Predictions of a model fitted to DFT for materials that may not exist (not first-principles results).

With ML-DFT-r2SCAN, we obtain for Ta7Ti2V7 (space group Fdd2) an electron-phonon resistivity at 300 K of 152 μΩ-cm.

With ML-r2SCAN+rVV10, we obtain for the GaZn12Cs7Se16 (111) surface (space group #1) a specific surface energy of 0.4 J/m^2.

Calculations on Pb(001) on Si-ended La2SiO5(010) (X1 oxyorthosilicate structure) with ML-r2SCAN+rVV10 (remark: this method failed a lab check) yield a work of separation of 0.4 J/m^2.

With ML-r2SCAN+D3, we obtain for a-TeS (atomic ratio Te:S = 78:22) (remark: a learned potential made the glass) a formation energy of 0.1 eV atom⁻¹.

With ML-DFT-HSE06, we obtain for the MgCN2 (01-111) surface (space group #166) (from the bulk band edges) an E_vac − E_VBM of 6.3 eV.

With ML-r2SCAN+rVV10, we obtain for the (211) surface of LaOF2 (space group P-1) an E_vac − E_VBM of 5.9 eV.

Calculations on cubic Cu3TaSe4(110) on cubic perovskite SrMnO3(111) with ML-r2SCAN+rVV10 (remark: this method failed a lab check) yield a work of separation of 1.1 J/m^2.

With ML-DFT-r2SCAN, we obtain for Cs2Pb(NO3)2Br2 (space group Imm2) a static k value of 11.

With ML-DFT-r2SCAN, we obtain for the Ni3GaAl11Ti21 (211) surface (space group #139) a specific surface energy of 2.1 J/m^2.

With ML-r2SCAN+rVV10, we obtain for RbCl (space group #194) (temperature: 300) a mean κ_lat at room temperature with no phonon–isotope scattering (r2SCAN phonon BTE) of 1.4 W m-1 K-1.

With ML-DFT-r2SCAN, we obtain for Hf2RhAu3 (space group P4mm) an electron-phonon resistivity at 300 K of 19 μΩ-cm.

With ML-r2SCAN+U, we obtain for AlSi2Ir2Ru2O14 (space group #1) an E_form of -1.8 eV atom⁻¹.

Calculations on Mg4FrP3 (space group #123) with ML-r2SCAN+rVV10 yield a mean κ_lat at room temperature with no phonon–isotope scattering (r2SCAN phonon BTE) of 3.2 W m-1 K-1.

Calculations on a Mo2S3/GaN(000-1) Schottky junction with ML-DFT-r2SCAN yield an interfacial energy γ of 1.6 J/m^2.

Calculations on Pd(111)/rock salt-type HfC(110) with ML-r2SCAN+rVV10 (remark: this method failed a lab check) yield a work of separation of 4.6 J/m^2.

With ML-r2SCAN+rVV10 with HSE06 band edges, we obtain for orthorhombic YGe3(001) on top of orthorhombic LaYO3(001) (remark: this method failed a lab check) an n-type SBH of 2.9 eV.